Approximate values from a learned model for real and hypothetical materials

At the ML-r2SCAN level, MgAuAgAl (F-43m) shows an estimated band gap of 0.00 eV.

At the ML-HSE06 level, Li5Ag3Ti4O12 (C2/m) shows a static dielectric constant ε0 of 27.3.

At the ML-r2SCAN level, a neutral N vacancy in Y2Zr2Ti2InN (Fmmm) (N-rich) shows an E_f of 4.54 eV.

According to ML-r2SCAN, the Ag3PSe4(010) surface (Pmn21) has an IP of 5.35 eV.

At the ML-HSE06 with spin-orbit coupling where it matters, over all directions level, Mg5Be2S7 (R-3m) shows an average electron effective mass of 0.48 m_e.

According to ML-r2SCAN, Sr5FeN4 (Pmmn) (T = 300 K) has an isotopically pure lattice thermal conductivity of 2.84 W/mK.

According to ML-r2SCAN, a dilute Ta solute in fcc Au has a solution energy relative to the elemental solute of 0.41 eV.

According to ML-r²SCAN+rVV10, Tb5CoAgTe7 (Amm2) has a shear modulus of elasticity of 30.2 GPa.

At the ML-r2SCAN level, Al and Ca on each other's sites in Ca5Al3 (I4/mcm) (charge: 0) shows a ΔE for site exchange of a nearby atom pair of 1.46 eV.

At the ML-r2SCAN level, a dilute Ca solute in Pt (Fm-3m) shows a solution energy relative to the elemental solute of -2.30 eV.

According to ML-r²SCAN+rVV10, Co(0001) on WSi2(101) (molybdenum disilicide structure) (remark: this method failed a lab check) has a reversible work per unit area to separate the interface into two free surfaces of 4.05 J/m^2.

At the ML-r²SCAN+rVV10 level, the LiVS2(10-11) surface (P63/mmc) shows a surface formation energy of 1.06 J/m^2.

According to ML-r2SCAN, GaZrN2 (P4/mmm) has an electron-phonon resistivity at 300 K of 25.2 uOhm cm.

According to ML-HSE06, Ga2Co2PtCO9 (Ibam) has an estimated band gap of 2.75 eV.

According to ML-HSE06, Zn on S's site in Mg4Zn2Bi4Se3S9 (Cc) (remark: further charges may be stable) has a (0/1-) thermodynamic transition level above the valence band edge of 1.97 eV.

At the ML-r²SCAN+rVV10 with HSE06 band edges level, LiCl(100) grown on Ge(110) shows a hole barrier from the film into the substrate of -3.50 eV.